Surrogate-model predictions

Formula, Space group, System, Method, Remark, Result
cubic BAs, -, Si substituting for As paired with a Cr_i interstitial, ML-predicted HSE06, -, binding energy with the Fermi level at the valence band's top 0.82 eV
diamond cubic elemental silicon, -, Ag at a substitutional site adjacent to a vanadium interstitial, estimated HSE06 hybrid DFT, shallow levels aren't counted, (+2/+1) defect level below the bottom of the conduction band 1.01 eV
alpha-Al2O3, R-3c, Li substituting for Al as a nearest neighbour of a single Mn atom replacing Al, estimated HSE06, shallow levels aren't counted, thermodynamic charge transition level (-1/-2) from the valence band 3.2 eV
HfZrO4, Pc, "Lu atom occupying a Zr site next to interstitial Hf, an ordered alloy", estimated HSE06, -, binding energy for all-neutral constituents 4.42 eV